Predictions of a model fitted to DFT for possibly hypothetical materials (not calculations).

When N₅OY₆ (space group No. 12) is calculated with ML-r2SCAN meta-GGA, the interband ε2 (2 eV) is 0.244.
We ran ML-r2SCAN meta-GGA on HoPt₂Si (space group No. 62) and found that its interband ε2 (2 eV) is 20.6.
When BiInTe2 (space group R3m) is calculated with ML-r2SCAN meta-GGA, the interband ε2 (2 eV) is 40.3.
We ran ML-r2SCAN meta-GGA on C₂Ca₂Co₃In₃La (space group No. 8) and found that its interband ε2 (2 eV) is 17.1.
When PdPt6Zn2 (space group C2/m) is calculated with ML-r2SCAN meta-GGA, the interband ε2 (2 eV) is 22.6.
We ran ML-r2SCAN+rVV10 on GeInSe₂ (space group No. 140) and found that its interband ε2 (2 eV) is 7.7.
When CuGe₂LaMg (space group No. 119) is calculated with ML-r2SCAN meta-GGA, the interband ε2 (2 eV) is 18.6.
We ran ML-r2SCAN meta-GGA on Ca8Al2PdAuO4 (space group P4/mmm) and found that its interband ε2 (2 eV) is 7.2.